# Properties predicted by machine learning for materials that may not exist

Zr2TiFe2CoO9 (P-1, triclinic), temperature: 300 K by ML-r2SCAN+U => k_L (no isotope scattering) 4.7 W/m-K
CdIn4As4S (R3m, rhombohedral), interstitial Ga atom by an ML model of the study of a defect (r2SCAN+rVV10, against HSE06's band edges) (remark: further charges may be stable) => defect formation energy for a midgap Fermi level, minimized over the allowed atomic chemical potentials 1.57 eV
(0001) Be12Sb4O21 surface (P31m, trigonal) by ML-r²SCAN => surface energy 1.05 J/m²
Mn2Cu2Ni9HgTe4 (Imm2), (011) surface by ML-BEEF-vdW, on RPBE's structures => ΔE_ads of H* (DFT, BEEF-vdW) -0.32 eV
palladium(001) coating on lithium phosphate (110) (lithiophosphate type) by ML-r2SCAN+rVV10 with HSE06 band edges => electron Schottky barrier 5.02 eV
monolayer GaSe on WSi2(110) by ML-r2SCAN+rVV10 with HSE06 band edges (remark: this method failed a lab check) => electron Schottky barrier 0.68 eV
(021) Mn2Sb2O7 surface (C2/m, monoclinic), from the bulk band edges by ML-HSE06 => ionisation energy 6.92 eV
amorphous La69Nb31 oxide by ML-r2SCAN+rVV10 (remark: a learned potential made the glass) => volumetric mass density 5.85 g/cc
amorphous 62Al2O3-23.1Ta2O5-7.4TiO2-7.4SiO2 (mol%) by ML-r²SCAN (remark: a learned potential made the glass) => E_form -3.06 eV per atom
vanadium(110) coating on indium oxide (110) (bixbyite structure) by ML-r2SCAN+rVV10 with HSE06 band edges => electron Schottky barrier -0.62 eV
MgPd3 (P63/mmc) by ML-r2SCAN, quasi-harmonic to first order => α_V/3 at room temperature (r2SCAN) 13.5 ×10⁻⁶ K⁻¹
Y6NiRh (Pmc21) by ML-r²SCAN => K_0 54 GPa
AgCd2InSe4 (I-42m, tetragonal), Se-site N by ML-r2SCAN+rVV10 with HSE06 band edges (remark: further charges may be stable) => (0/−) defect level above the top of the valence band 0.22 eV
TeSe3 (P-1), interstitial Se by ML-r2SCAN with HSE06 band edges (remark: further charges may be stable) => (+/0) defect level above the top of the valence band 0.40 eV
amorphous Si0.7Al0.17B0.13O1.392N0.306 by ML-r2SCAN+rVV10 (remark: a learned potential made the glass) => modulus of elasticity 91 GPa
Ca5TeS4 (C2/m, monoclinic), vacant Te site by ML-HSE06 (remark: further charges may be stable) => (+/0) defect level above the top of the valence band 2.01 eV
YAu contact to β-Ga2O3(100) by ML-r²SCAN => interfacial energy per unit area (γ_int) -4.23 J/m²
Sr2CuPaO6 (Fm-3m, cubic) by ML-r²SCAN => hole eff. mass 1.11 m₀
ZnBe3Te4 (I-42m, tetragonal) by ML-r2SCAN and r2SCAN+rVV10 => ε_s 8.9
(001) TmTa5Au2N6 surface (C2/m, monoclinic) by ML-RPBE => RPBE ΔE_ads(*O) 1.91 eV
NaBaSnTaO6 (P4/nmm, tetragonal) by ML-r²SCAN => electron band mass 0.72 m₀
BeZnAgPd8 (Cm) by ML-r²SCAN => plasma frequency 4.37 eV
praseodymium oxyiodide (001)/indium antimonide (110) stack by ML-r2SCAN+rVV10 with HSE06 band edges (remark: 4f levels left out) => ΔE_v (film relative to the substrate) -2.36 eV
ML molybdenum diselenide in contact with lead(110) by ML-r2SCAN+rVV10 => unrelaxed work of adhesion 0.43 J/m²
Pnma YF3(101) on I-42d CuGaSe2(101) by ML-r2SCAN+rVV10 with HSE06 band edges => ΔE_v (film relative to the substrate) -5.86 eV
zinc thiogallate (100)/hexagonal molybdenum disulfide (0001) stack by ML-r2SCAN+rVV10 with HSE06 band edges => ΔE_v (film relative to the substrate) -2.33 eV
(510) Hg2Sr3Se5 surface (Cmc21, orthorhombic) by ML-r²SCAN => surface energy 0.42 J/m²
Zn2V2Te7 (C2/c, monoclinic), Zn-site Ag, in the growth regime where the defect forms most readily by ML-r2SCAN with HSE06 band edges (remark: further charges may be stable) => formation energy (E_F = E_g/2) 0.35 eV
NiAlGe (F-43m, cubic) by ML-r²SCAN => intrinsic resistivity at 300 K 6.3 μΩ cm
a-SiO2/WO_x/a-HfO2 (3.6×10¹⁴ W atoms/cm² in the interlayer) by ML-r²SCAN (remark: a learned potential made the glass; this method failed a lab check; the HfO2 is largely crystalline) => threshold voltage shift ΔV_th -0.222 V
ML zirconium nitride chloride in contact with arsenic(0001) by ML-r2SCAN+rVV10 => unrelaxed work of adhesion 0.22 J/m²
CaNiP2O7 (P-1, triclinic), temperature: 300 K by ML-r2SCAN+U => k_L (no isotope scattering) 2.43 W/m-K